# Properties predicted by machine learning for materials that may not exist (not simulated directly)

orthorhombic V6MoPt (Cmmm) by ML-r²SCAN → longitudinal sound velocity v_L 6.0 km/s
FeIrNiPt (Pmmm) by ML-r²SCAN → D(E_F) with spin-orbit interaction 0.53 per eV per atom